Properties predicted by machine learning for real and hypothetical materials (not calculations):

[ML-DFT-r2SCAN] CsC₄O₃N₂K₄I (P-1, No. 2): total infrared intensity = 4504 km/mol
[ML-r2SCAN+U and HSE06] Co₃Si₃Ni₁₆O₂₇ (Pm, No. 6): total infrared intensity = 23992 km/mol